Within ML-r2SCAN, ruthenium dissolved at low concentration in face-centered cubic Pt is found to have a solution energy relative to the elemental solute of -0.08 eV.
Sr3InGaFeO9 (Cm) was studied in ML-r2SCAN+U, where its formation enthalpy equals -2.21 eV per atom.
Within ML-r2SCAN with HSE06 band edges, Cr<sub>3</sub>Ge on a ZnS(001) substrate (remark: this method failed a lab check) is found to have an E<sub>c</sub> − E<sub>F</sub> at the interface of 1.30 eV.
Fm-3m Co2MnSi(110) on Pmn21 AgCd2GaS4(110) was studied in ML-r2SCAN+rVV10 with HSE06 band edges (remark: this method failed a lab check), where its E<sub>c</sub> − E<sub>F</sub> at the interface equals 0.31 eV.
a Fe(110) contact to 1L MoSi<sub>2</sub>N<sub>4</sub> was studied in ML-r2SCAN+rVV10 with HSE06 band edges (remark: this method failed a lab check), where its E<sub>c</sub> − E<sub>F</sub> at the interface equals 0.33 eV.
crystalline TaWC2 on amorphous SiO2 was studied in ML-r2SCAN (remark: a learned potential made the glass), where its W<sub>sep</sub> (unrelaxed) equals 0.83 J m-2.
Within ML-RPBE, the Ti<sub>2</sub>NiSi<sub>2</sub> (20-1) surface (C2/m, No. 12) is found to have a RPBE adsorption energy of OH of -1.10 eV.
ordered In<sub>0.25</sub>Al<sub>0.75</sub>Fe<sub>7</sub>O<sub>12</sub> (P1, No. 1) was studied in ML-r2SCANh, where its predicted energy band gap equals 2.60 eV.
Within ML-r2SCAN, ScZrVNi (P4mm, No. 99) is found to have a G-modulus of 43.6 GPa.
amorphous Te<sub>83</sub>Si<sub>10</sub>Sb<sub>7</sub> was studied in ML-HSE06 (remark: a learned potential made the glass), where its predicted energy gap excluding band tails equals 1.26 eV.
Within ML-r2SCAN+U, the Na<sub>2</sub>PbNi(NO<sub>2</sub>)<sub>6</sub> (311) surface (Fm-3, No. 202) is found to have a specific surface energy of 0.32 J m-2.
Within ML-r2SCAN with HSE06 band edges, a N<sub>P</sub> center in ordered MgSn<sub>0.5</sub>Si<sub>0.5</sub>P<sub>2</sub> (I-4, No. 82) (in the growth regime where the defect forms most readily) (remark: further charges may be stable) is found to have a defect formation energy E^f for a mid-gap Fermi level of 1.84 eV.